{"compound": "a-IGTO (In:Sn:Ga = 76:18:6)", "method": "ML-r2SCAN+rVV10", "remark": "a learned potential made the glass", "formation energy per atom [eV atom⁻¹]": -1.8}
{"compound": "amorphous lanthanum tin gallium oxide (La0.58Sn0.22Ga0.2O1.61)", "method": "ML-r2SCAN+rVV10", "remark": "a learned potential made the glass", "formation energy per atom [eV atom⁻¹]": -3.0}